Estimates for ideal, clean interfaces

surrogate r2SCAN+rVV10 run on rhombohedral Y₂C(0001) covered by orthorhombic MoP₂(021) finished: work of separation = 2.62 J/m²
surrogate r2SCAN+rVV10 run on cubic ZrOS(100) covered by cubic Co₃O₄(100) finished: work of separation = 3.02 J/m²
surrogate r2SCAN+rVV10 run on orthorhombic W₂C(111) covered by cubic Ta₃Al₂C(100) finished: work of separation = 5.43 J/m²
surrogate r2SCAN+rVV10 run on rhombohedral CdCl₂(0001) covered by tetragonal TaTe₄(110) (remark: this method failed a lab check: work of separation) finished: work of separation = 0.18 J/m²
surrogate r2SCAN+rVV10 run on hexagonal Ti₂GaN(0001) covered by hexagonal SrPd₅(0001) finished: work of separation = 5.85 J/m²
surrogate r2SCAN+rVV10 run on tetragonal GeO₂(100) covered by rhombohedral Sb₂Te₃(0001) finished: work of separation = 0.24 J/m²
surrogate r2SCAN+rVV10 run on trigonal CdAs₂O₆(10-12) covered by cubic AuZn(100) (remark: this method failed a lab check: work of separation) finished: work of separation = 2.01 J/m²
surrogate r2SCAN+rVV10 run on cubic Li₂Te(111) covered by orthorhombic MoO₃(100) finished: work of separation = 0.65 J/m²
surrogate r2SCAN+rVV10 run on P-3m1 BaMg2As2(0001) on R-3m B(10-11) finished: work of separation = 1.7 J/m²
surrogate r2SCAN+rVV10 run on cubic Mg₂Ge(111) covered by rhombohedral KErS₂(0001) finished: work of separation = 0.29 J/m²
surrogate r2SCAN+rVV10 run on tetragonal CoGa₃(111) covered by cubic Cu(111) finished: work of separation = 2.49 J/m²
surrogate r2SCAN+rVV10 run on tetragonal CuInS₂(101) covered by trigonal ZrSe₂(0001) finished: work of separation = 0.25 J/m²
surrogate r2SCAN+rVV10 run on Fm-3m NiSi2(110) on P63/mmc Ti2AlC(0001) finished: work of separation = 4.34 J/m²
surrogate r2SCAN+rVV10 run on tetragonal Zr₃GeO₈(001) covered by cubic Rb₂PtCl₆(111) finished: work of separation = 0.28 J/m²
surrogate r2SCAN+rVV10 run on Pnnm CrB4(100) on Fm-3m Cu(100) finished: work of separation = 3.62 J/m²
surrogate r2SCAN+rVV10 run on Nb(110) on Mo-ended Mo3Si(110) (A15 structure) (remark: this method has passed no lab check, and failed one on pairs that react) finished: work of separation = 4.67 J/m²
surrogate r2SCAN+rVV10 run on cubic CoAl₂O₄(110) covered by monoclinic Ca₃WO₆(010) finished: work of separation = 2.8 J/m²
surrogate r2SCAN+rVV10 run on cubic V(110) covered by cubic Mo₃Si(100) finished: work of separation = 5.21 J/m²
surrogate r2SCAN+rVV10 run on R-3m MoB2(10-14) on P6/mmm LaGa2(10-11) finished: work of separation = 2.6 J/m²
surrogate r2SCAN+rVV10 run on rhombohedral InSe(0001) covered by hexagonal WN(0001) (remark: this method failed a lab check: work of separation) finished: work of separation = 1.39 J/m²
surrogate r2SCAN+rVV10 run on orthorhombic GdAlO₃(001) covered by orthorhombic NaMgF₃(001) finished: work of separation = 2.39 J/m²
surrogate r2SCAN+rVV10 run on cubic TiTc(111) covered by hexagonal Cr₂AlC(0001) finished: work of separation = 4.8 J/m²
surrogate r2SCAN+rVV10 run on Cmcm ZrGe2(001) on P63/mmc Hf(10-10) finished: work of separation = 3.24 J/m²
surrogate r2SCAN+rVV10 run on rhombohedral MoB₂(10-11) covered by trigonal Ta₂C(01-11) finished: work of separation = 4.67 J/m²